Estimates for ideal, clean interfaces

When Pbcn FeAl3Si2(001) on Fm-3m LaS(100) is calculated with estimated r²SCAN+rVV10, the work of separation is 1.74 J/m².
When Imma BaAg2(011) on P213 CoSi(110) is calculated with estimated r²SCAN+rVV10, the work of separation is 1.87 J/m².
When the TaS₃ (10-2)/Ru (10-10) interface is calculated with estimated r²SCAN+rVV10, the work of separation is 2.17 J/m².
We ran estimated r²SCAN+rVV10 on the CuBr (110)/AgScO₂ (0001) interface and found that its work of separation is 0.77 J/m².